Surrogate-model predictions for materials that may not exist.

- LaTaO4 (space group No. 109): ML-r2SCAN meta-GGA total (electronic + ionic) dielectric constant 49
- Ca3Lu2Mg3Ge2O13 (space group No. 25): ML-r2SCANh total (electronic + ionic) dielectric constant 13
- MgZnB2O5 (space group No. 2): ML-r2SCAN+U and HSE06 total (electronic + ionic) dielectric constant 8
- NaBa2NpO6 (space group No. 12): ML-r2SCAN and HSE06 total (electronic + ionic) dielectric constant 15
- PrBi2O4I (space group No. 123): ML-r2SCAN meta-GGA total (electronic + ionic) dielectric constant 31
- MgSn2H6 (space group P42/mnm): ML-r2SCAN+U and HSE06 total (electronic + ionic) dielectric constant 14
- PbCu2O4 (space group No. 128): ML-r2SCAN+U total (electronic + ionic) dielectric constant 14
- HBSe2 (space group No. 1): ML-r2SCAN meta-GGA total (electronic + ionic) dielectric constant 6.5
- Li5MnN4 (space group No. 59): ML-r2SCANh total (electronic + ionic) dielectric constant 11
- Zr3Ge2O10 (space group No. 88): ML-r2SCAN meta-GGA total (electronic + ionic) dielectric constant 20
- BaSr3S4 (space group C2/m): ML-r2SCAN and r2SCAN+rVV10 total (electronic + ionic) dielectric constant 11
- Rb4Na2TaNbSe4S4 (space group No. 70): ML-r2SCAN and r2SCAN+rVV10 total (electronic + ionic) dielectric constant 7
- H2O (space group No. 225): ML-HSE06 hybrid DFT total (electronic + ionic) dielectric constant 4.8
- Ag2Ho2TeO3 (space group No. 43): ML-r2SCAN and r2SCAN+rVV10 total (electronic + ionic) dielectric constant 18
- Sr4Li2Hf3O11 (space group No. 14): ML-r2SCAN meta-GGA total (electronic + ionic) dielectric constant 25
- Ba2SeF2 (space group P-3m1): ML-r2SCAN meta-GGA total (electronic + ionic) dielectric constant 10
- WTe2 (space group No. 187): ML-r2SCAN meta-GGA total (electronic + ionic) dielectric constant 14
- V4Ni3Cl6O16 (space group No. 176): ML-r2SCAN meta-GGA total (electronic + ionic) dielectric constant 8
- HgNi3O4 (space group P63/mmc): ML-r2SCAN+U and HSE06 total (electronic + ionic) dielectric constant 10
- BaCdSiSe4 (space group Fdd2): ML-r2SCAN and r2SCAN+rVV10 total (electronic + ionic) dielectric constant 10
- LiRa3TaO6 (space group No. 122): ML-r2SCAN meta-GGA total (electronic + ionic) dielectric constant 28
- rhombohedral CaUO4: ML-r2SCAN meta-GGA total (electronic + ionic) dielectric constant 19
- Na3GaCr2O6 (space group No. 12): ML-r2SCAN+U and HSE06 total (electronic + ionic) dielectric constant 9
- CdSn4Se5 (space group No. 156): ML-r2SCAN and r2SCAN+rVV10 total (electronic + ionic) dielectric constant 49
- LuAsO4 (space group No. 13): ML-r2SCANh total (electronic + ionic) dielectric constant 13
- MnSiON (space group No. 29): ML-r2SCAN+U and HSE06 total (electronic + ionic) dielectric constant 11
- Y4CaV3O12 (space group P-1): ML-r2SCAN+U and HSE06 total (electronic + ionic) dielectric constant 23
- C8H8N2 (space group No. 19): ML-r2SCAN meta-GGA total (electronic + ionic) dielectric constant 3.7
- BiAsO2S (space group P21/c): ML-r2SCAN meta-GGA total (electronic + ionic) dielectric constant 24
- YZrSbO6 (space group No. 102): ML-r2SCAN+U and HSE06 total (electronic + ionic) dielectric constant 16
- Ta4Nb2Zn12O27 (space group No. 15): ML-r2SCAN, with HSE06's ε∞ total (electronic + ionic) dielectric constant 25
- Na3LiCe2S6 (space group No. 12): ML-r2SCAN and HSE06 total (electronic + ionic) dielectric constant 16